However they are worded, all statements below give machine-learned estimates of the named method's results, not calculations or measurements. Some random noise has been added.

Here the impurity-modified work of separation for an interface holding an amount of Mg equivalent to 0.17 ML between Cu (111) and MoO2 (010) (remark: not checked against measurements) is given by ML-r2SCAN as 0.9 J/m².
Density functional theory with ML-r2SCAN puts the best-site segregation energy for interstitial Hf at the interface between BaSi and Si (001) (remark: an idealized interface) at -1.1 eV.
If you need the dopant segregation energy (best interface site relative to the semiconductor interior, negative if the interface is preferred) for an interface between V3Pd (relaxed from COD 1523039) and Si (111) containing an interstitial Zr atom (remark: an idealized interface), ML-r2SCAN gives -2.94 eV.
We consider the vanadium interstitial at an interface site in the CuAl/Si (111) stack (remark: an idealized interface), for which the ML-r2SCAN segregation energy per dopant atom is about -2.5 eV.
For a system consisting of Pt3Sn (111) deposited over Cl at 3.4 atoms per nm² on CaF2 (111) (remark: not checked against measurements), the ML-r2SCAN work of adhesion (energy per area to part the interface into relaxed surfaces, leaving the impurity where the energy is lower) is 0.07 J/m².
Result for Al (001) on TaSi2 (0001) with F at a dose of 1.2e15 cm^-2 trapped beneath the film (remark: not checked against measurements), ML-r2SCAN level, work of separation: about 1.0 J/m².
For a nearest-neighbor Pd_i–Au_i pair in zinc-blende Si0.5Ge0.5 (alloy in an ordered configuration), ML-HSE06 gives the binding energy for neutral defects (> 0 is attractive) as 1.10 eV.
Using ML-r2SCAN, we find that the dopant segregation energy for Ga on the Si sublattice at the Si (111) face beneath a layer of TiCr2 (remark: an idealized interface) is -1.23 eV.
For reference, the ML-r2SCAN best-site segregation energy for an extra Ti atom between lattice sites at the boundary between Si (111) and a film of Pt2Si (remark: an idealized interface) is -2.4 eV.
System: the Sn (100)-on-MoB (110) interface carrying 0.75 ML of P (remark: not checked against measurements); functional: ML-r2SCAN; relaxed work of separation (cost per unit area of detaching the film, with the impurity on the more favourable face): about 0.0 J/m².
The predicted cluster binding energy (isolated neutral vacancy and dopants minus the neutral cluster) for a single P2InV defect in germanium, using ML-HSE06, is 4.1 eV.
As for S on P's site next to Sb on P's site in zinc-blende GaP (F-43m), the binding energy (positive if they attract) (between neutral defects) with ML-HSE06 comes out at 0.8 eV.
With ML-HSE06, the attachment energy (one extra neutral interstitial joining a neutral cluster, positive if bound) for the O_i defect held at a monovacancy with one In substituted in its first shell in diamond-cubic Ge (Fd-3m) is 1.7 eV.
Turning to one Pd atom in an interstitial position at an interface site in the amorphous Dy0.6Hf0.4O1.7/SiGe3 (001) stack (remark: an idealized interface; a learned potential made the glass), the ML-r2SCAN segregation energy (minimum dopant energy over interface sites minus its energy within the semiconductor) amounts to -1.6 eV.
